Please note that all values here are machine-learned estimates of the indicated method's results, not actual calculations or measurements. Some random noise has been added.

For the Ni(001)/TiO2(110) (rutile structure) boundary decorated with B at a dose of 1.3e15 cm^-2 (remark: this method failed a lab check: a work of adhesion's change between two substrates), we find the ML-r2SCAN+rVV10 relaxed separation work to be 1.6 J/m².
In this work, the relaxed work of separation for an overlayer of V(110) on Ti5Si3(10-10) (Mn5Si3 structure) with F impurities at 1.2e15 cm⁻² at the buried interface (remark: this method has passed no lab check, and failed one on pairs that react) at the ML-r2SCAN+rVV10 level is 0.6 J/m2.
For InP containing Co at an interstitial site and an interstitial Cu atom as nearest neighbours (remark: all defects neutral), the ML-HSE06 binding energy is 0.6 eV.
For a system consisting of an interstitial Ru atom held at the Te2V complex in Ge (Fd-3m), the ML-HSE06 capture energy (drop in energy on adding one neutral interstitial to the neutral cluster) is 2.1 eV.
Estimated pairing energy (isolated neutral defects minus neutral pair, positive if bound) for silicon with a single W atom replacing Si sitting right next to Mo at an interstitial site (ML-HSE06): 2.1 eV.
Applied to a pair of adjacent defects in germanium comprising a substitutional Ni atom and a substitutional C atom, ML-HSE06 gives the pairing energy (isolated neutral defects minus neutral pair, positive if bound) as 0.4 eV.
At the ML-HSE06 level, the pair binding energy (energy of the isolated neutral defects minus that of the neutral pair) for interstitial W immediately neighbouring Ca on the In sublattice in InP is about 1.9 eV.
Modelling Ir(111) on Al-ended Ti3AlC2(0001) (312 MAX structure) with F at an areal density of 10.5 nm^-2 where the two meet (remark: not checked against measurements) with ML-r2SCAN, one finds that the interfacial work of separation is 3.2 J/m2.
In the ML-r2SCAN description of B on the Si sublattice in the interfacial region of ErAu/SiGe(110) (remark: an idealized interface), the interfacial dopant segregation energy is -0.56 eV.
Our ML-HSE06 estimate of the pair binding energy for a single N interstitial adjacent to the Ni interstitial in Si (remark: all defects neutral) is about 1.5 eV.
